Machine-learning estimates, not calculations

With ML-hybrid DFT (HSE06), we obtain for Na on Si's site next to interstitial Cu in alpha-quartz SiO2 in P3221 a binding energy for Fermi level at the valence band maximum (positive if bound) of 0.25 eV.